The numbers that follow are not calculations or measurements: all are machine-learned estimates of what the specified method would give. Some random noise has been added.

When the La(111)/CrB-structured TaB(111) interface with F impurities at 5.9e14 cm⁻² (remark: not checked against measurements) is treated with surrogate DFT-r2SCAN, the relaxed work of separation is 2.5 J m-2.
The relaxed work of separation obtained with surrogate DFT-r2SCAN for the Cu(111)-on-Al2O3(11-20) (corundum type) interface carrying 9.4e14 B atoms per square centimetre (remark: not checked against measurements) is about 1.0 J m-2.
The work of separation (relaxed, with the impurity staying on whichever surface gives the lower energy) for In(101) on orthorhombic perovskite-structured YAlO3(100) with 1.18 ML of H between them (remark: this method failed a lab check: a work of adhesion's change between two substrates), according to surrogate r2SCAN+rVV10, is 0.3 J m-2.
What does surrogate DFT-r2SCAN give for the interfacial work of separation of Pd(001) bonded to Al2O3(11-20) (corundum type) with O at 7.0 atoms per nm² in between (remark: not checked against measurements)? 1.7 J m-2.
The surrogate DFT-r2SCAN number for the relaxed interfacial work of separation of Cu(001) deposited over 13.6 atoms/nm² of B on ZrO2-ended cubic perovskite-structured BaZrO3(001) (remark: not checked against measurements) is about 1.0 J m-2.
At the surrogate DFT-r2SCAN level, the relaxed adhesion energy (work per area to split the interface, minimized over which surface keeps the impurity) for the CuPd(110)/rhombohedral perovskite-structured LaAlO3(10-14) interface with a sheet density of 1.1e15 Cl atoms per cm² (remark: not checked against measurements) is 0.5 J m-2.
Turning to Ca(111) on B-ended CuAl2-structured W2B(001) with H at a coverage of 1.56 ML between them (remark: not checked against measurements), the surrogate DFT-r2SCAN relaxed work of adhesion amounts to 1.3 J m-2.
For Ir(001)/scheelite-structured LiYF4(112) with 12.8 atoms/nm² of F between film and substrate (remark: this method failed a lab check: a work of adhesion's change between two substrates), we find the surrogate r2SCAN+rVV10 work of separation (relaxed separated slabs minus the joined interface, per unit area, with the impurity on its preferred side) to be about 0.7 J m-2.
Here the relaxed film-substrate work of separation for the NiAl(110)/bixbyite-structured Sc2O3(110) stack with 0.58 ML of C between the layers (remark: this method failed a lab check: a work of adhesion's change between two substrates) is given by surrogate r2SCAN+rVV10 as about 2.09 J m-2.
The predicted work of adhesion (energy per area to part the interface into relaxed surfaces, leaving the impurity where the energy is lower) for W(110) deposited over N at an areal density of 4.4 nm^-2 on HfO2(001) (baddeleyite type) (remark: not checked against measurements), using surrogate DFT-r2SCAN, is 1.53 J m-2.
With surrogate DFT-r2SCAN, the relaxed work of separation (cost per unit area of detaching the film, with the impurity on the more favourable face) for the interface between Ru(0001) and rock salt-structured ZrC(110) containing 4.0 atoms of H per square nanometre (remark: not checked against measurements) is 3.3 J m-2.
Applied to a layer of Rh(001) on a substrate of O-ended delafossite-structured PdCoO2(0001) with 0.45 ML of B sandwiched between them (remark: not checked against measurements), surrogate DFT-r2SCAN gives the relaxed separation energy per unit area as 2.3 J m-2.
In this work, the separation energy per unit area (after relaxation, impurity kept on the side that minimizes the energy) for Na(110) in contact with B-ended aluminium diboride-structured TiB2(0001) across an interface containing H at a dose of 2.8e14 cm^-2 (remark: not checked against measurements) at the surrogate DFT-r2SCAN level is 1.5 J m-2.
Note on the In(101)/V-ended aluminium diboride-structured VB2(0001) stack with 3/4 ML of O between the layers (remark: this method has passed no lab check, and failed one on pairs that react): work of adhesion (energy per area to part the interface into relaxed surfaces, leaving the impurity where the energy is lower) with surrogate r2SCAN+rVV10 is 1.2 J m-2.
The relaxed separation energy per unit area that surrogate DFT-r2SCAN assigns to the RuAl(110)/orthorhombic perovskite-structured LaScO3(001) boundary decorated with 12.9 atoms/nm² of S (remark: not checked against measurements) is 0.17 J m-2.
Q: What is the surrogate DFT-r2SCAN film-substrate work of separation (including relaxation, with the impurity remaining on the surface where it is more stable) for a film of Cu(111) on anti-CdI2-structured Ta2C(01-12) with 1/2 ML of C at the interface (remark: not checked against measurements)? A: 2.08 J m-2.
Surrogate DFT-r2SCAN puts the relaxed separation work for an interface holding 0.44 ML of O between Cu(001) and FeSi-structured CoSi(110) (remark: not checked against measurements) at about 1.72 J m-2.
